BAlO3 [Pnma], O migration by the vacancy mechanism, charge: -2, path: the easiest; ML-r2SCAN on a learned potential's paths; barrier height for migration 1.35 eV
NaFe3Al6Ru6O21(BO3)3F [#160], fluorine vacancy hopping, ion charge: -1, path: the easiest; ML-r2SCAN+U on a learned potential's paths; barrier height for migration 4.66 eV
PdTe2 [#12], tellurium vacancy hopping, path: the easiest; ML-r2SCAN+rVV10 on a learned potential's paths; barrier height for migration 0.76 eV
Ba8HfTi7O24 [#107], barium vacancy hopping, ion charge: 2, path: the easiest; ML-r2SCAN on a learned potential's paths; barrier height for migration 4.46 eV
RbTi2N3 [#36], nitrogen vacancy hopping, ion charge: -3, path: the easiest; ML-r2SCAN on a learned potential's paths; barrier height for migration 1.44 eV
KLaMn2O6 [#123], oxygen vacancy hopping, path: the easiest; ML-r2SCAN+U on a learned potential's paths; barrier height for migration 0.96 eV
Ba12RhAg5 [#12], barium vacancy hopping, path: the easiest; ML-r2SCAN+rVV10 on a learned potential's paths; barrier height for migration 0.52 eV
Zr6Zn7Al16 [P31m], Al migration by the interstitial mechanism, path: the easiest; ML-r2SCAN on a learned potential's paths; barrier height for migration 0.83 eV
Mg30FePdO32 [Pmmm], Mg migration by the vacancy mechanism, charge: 2, path: the easiest; ML-r2SCAN+U on a learned potential's paths; barrier height for migration 2.17 eV
Nd3Si2S8Br [#15], bromine vacancy hopping, ion charge: -1, path: the easiest; ML-r2SCAN on a learned potential's paths; barrier height for migration 1.61 eV
orthorhombic Ag2CdGeSe4, silver hopping between interstitial positions, ion charge: 1, path: the easiest; ML-r2SCAN on a learned potential's paths; barrier height for migration 0.20 eV
Gd2Zn2O5 [Pna21], Gd migration by the vacancy mechanism, charge: 2, path: the easiest; ML-HSE06 on a learned potential's paths; barrier height for migration 2.08 eV
TbSc3Bi4Se12 [#8], scandium hopping between interstitial positions, ion charge: 3, path: the easiest; ML-HSE06 on a learned potential's paths; barrier height for migration 1.55 eV
BaMo2O7 [Pa-3], O migration by the vacancy mechanism, charge: -2, path: the easiest; ML-r2SCAN on a learned potential's paths; barrier height for migration 0.52 eV
MgNiGeO4 [Pm], Ni migration by the vacancy mechanism, charge: 2, path: the easiest; ML-HSE06 on a learned potential's paths; barrier height for migration 1.26 eV
Fe3Ge [#223], iron vacancy hopping, path: the easiest; ML-r2SCAN on a learned potential's paths; barrier height for migration 0.80 eV
NdOs4Sb12 [#204], neodymium vacancy hopping, path: the easiest; ML-r2SCAN on a learned potential's paths; barrier height for migration 3.67 eV
PbSe2 [P-3m1], Se migration by the vacancy mechanism, charge: -2, path: the easiest; ML-HSE06 on a learned potential's paths; barrier height for migration 0.84 eV
Ti4MoHf3 [Pm-3m], Hf migration by the vacancy mechanism, path: the easiest; ML-r2SCAN on a learned potential's paths; barrier height for migration 0.76 eV
RbSi3BO8 [#5], silicon vacancy hopping, ion charge: 2, path: the easiest; ML-HSE06 on a learned potential's paths; barrier height for migration 1.96 eV
BaSe [#216], barium hopping between interstitial positions, ion charge: 2, path: the easiest; ML-r2SCAN on a learned potential's paths; barrier height for migration 0.55 eV
FeSn2(CN)6 [#147], nitrogen vacancy hopping, ion charge: 1, path: the easiest; ML-r2SCAN+rVV10 on a learned potential's paths; barrier height for migration 1.06 eV
RuAsSe [#14], selenium vacancy hopping, ion charge: -2, path: the easiest; ML-HSE06 on a learned potential's paths; barrier height for migration 2.08 eV
Zn3Ta2S8 [#15], zinc hopping between interstitial positions, ion charge: 2, path: the easiest; ML-HSE06 on a learned potential's paths; barrier height for migration 0.74 eV